Br5 Cl15 Cs8 F4 Sn4 (#107) was studied in ML-r²SCAN+rVV10, where its electron band mass equals 0.64 m_0. In (001) on Bi4Ge3O12 (110) was studied in ML-r²SCAN+rVV10 with HSE06 band edges (remark: this method failed a lab check), where its Schottky barrier Φ_n equals 1.67 eV. Within ML-r2SCAN, non-crystalline As-Ge-Ga (33 at.% Ge and 26 at.% Ga, balance As) (remark: a learned potential made the glass) is found to have a static relative permittivity ε_r of 19.3. Within ML-r2SCAN, Co1 Ir1 Nb4 Pd1 Zr3 (#160) is found to have a plasma frequency ω_p of 2.91 eV. a-W-Mo-B (22 at.% Mo and 7 at.% B, balance W) was studied in ML-r2SCAN (remark: a learned potential made the glass), where its gravimetric density equals 16.10 g/cc. Within ML-HSE06, the (11-20) surface of Fr4CaBr6 (R-3c) (from the bulk band edges) is found to have a VBM depth below vacuum of 6.26 eV. Within ML-r²SCAN with HSE06's shift, non-crystalline S-Te-Ge (17 at.% Te and 13 at.% Ge, balance S) (remark: a learned potential made the glass; this method failed a lab check) is found to have a predicted Tauc gap of 1.47 eV. B1 In1 Ir2 Rh1 (#123) was studied in ML-r2SCAN, where its modulus of rigidity (G) equals 100 GPa. Al5 Au1 Hg2 Mg4 Nb6 (#9) was studied in ML-r2SCAN, where its plasma frequency ω_p equals 2.11 eV. Within ML-r²SCAN+rVV10, As3 K1 Se1 Si2 Sm1 (#1) is found to have an electron band mass of 0.47 m_0. The (001) facet of Rh4 Y3 Zn4 (#71) was studied in ML-r2SCAN, where its workfunction equals 3.50 eV. Within an ML model of the study of adsorption in HSE06 (starting from r²SCAN+rVV10's structures), the (110) facet of Ca1 Co2 Ru1 (#225) is found to have a DFT-HSE06 adsorption energy of atomic hydrogen of -0.83 eV. Within ML-DD-RSH-CAM, a zinc-on-calcium antisite defect (Zn(Ca)) in Ca2 O3 Zn1 (#166) (remark: further charges may be stable) is found to have a (+1/0) donor level above the valence band of 1.55 eV. Au2 Ni2 Sr1 (#139) was studied in ML-r2SCAN, where its room-temperature resistivity equals 19.9 uOhm cm. F7 Ge1 In1 (#4) (for T = 300 K) was studied in ML-r2SCAN, where its lattice thermal conductivity κ_l in the absence of isotopic disorder equals 2.15 W/(m·K). The (001) surface of HfMg3As2 (I4mm) was studied in an ML model of the study of adsorption in HSE06 (starting from r²SCAN's structures), where its DFT-HSE06 adsorption energy of atomic oxygen equals -1.32 eV.